# Estimates from a network trained on simulations for real and hypothetical materials (not calculations)

| Crystal | Symmetry | System | Theory | Remark | Result |
|---|---|---|---|---|---|
| FeAgSe2 | I-42d, No. 122 | - | ML-DFT-r2SCAN | - | mean κ_lat at 300 K with no phonon–isotope scattering (r2SCAN phonon BTE) 0.92 W/m-K |
| a-Te0.34Ge0.31As0.2Se0.15 | - | - | ML-r2SCAN with HSE06's shift | a learned potential made the glass; this method failed a lab check | predicted optical band gap (Tauc) 0.68 eV |
| FeCo | Pm-3m | (110) surface | ML-RPBE | - | DFT-RPBE adsorption energy E_ads of O -0.42 eV |
| MoBi6O12 | I-4m2, No. 119 | (116) slab | ML-DFT-r2SCAN | - | VBM depth below vacuum 5.52 eV |
| Ag6Ti3Ra3TeSe9S2 | I4mm, No. 107 | - | ML-DFT-HSE06 | - | high-frequency relative permittivity 7.27 |
| Pt2In2Pa3La | C2/m, No. 12 | (10-2) slab | ML-DFT-r2SCAN | - | work function φ 3.45 eV |
| KPaTiO5 | C2/c | - | ML-DFT-r2SCAN | - | G-modulus 27.7 GPa |
| NiLaCaN2 | P2/m, No. 10 | - | ML-DFT-PBEsol | - | predicted bandgap energy 0.00 eV |
| KBS2 | R-3c | (01-12) surface | ML-r2SCAN+rVV10 | - | surface energy per unit area 0.24 J/m² |
| InRbSe | Cmcm, No. 63 | neutral In monovacancy, In-rich | ML-r2SCAN+rVV10 | - | defect formation energy 1.15 eV |
| GaP0.0625As0.9375/Al0.125Ga0.875As0.8125P0.1875 interface, pseudomorphic on Si0.75Ge0.25(001) | - | - | ML-HSE06 + SOC | this method failed a lab check | conduction band offset (Al0.125Ga0.875As0.8125P0.1875 relative to GaAs0.9375P0.0625) 0.08 eV |
| Ba2SiW | P63/mmc | - | ML-r2SCAN, quasi-harmonic to first order | - | average linear CTE at 300 K (r2SCAN) 14.7 ppm/°C |